# Properties predicted by machine learning for known or invented materials

## Ba5Al6Ag2S4O28 (space group P21), interstitial Ba, in the growth that favours it most
ML-r2SCAN with HSE06 band edges results
remark: further charges may be stable
formation energy with Fermi level in mid gap: 4.49 eV

## Ba8Ag5Au (space group I-4), (001) surface
ML-DFT-r2SCAN results
work function: 2.43 eV